Estimated by a model fitted to DFT

Crystal  Method  Remark  Work of separation [J/m²]
Cr<sub>5</sub>B<sub>3</sub> (001) [I4/mcm] grown on GaAs (100) [F-43m]  ML-r2SCAN+rVV10  this method failed a lab check: work of separation  3.74
Mo (100) [Im-3m] grown on SiO<sub>2</sub> (001) [I-42d]  ML-r2SCAN+rVV10  this method failed a lab check: work of separation  2.48